Crystal  Space group  Theory  Shear modulus [GPa]
Hg3CdTe4  #215  ML-DFT (r2SCAN)  13.7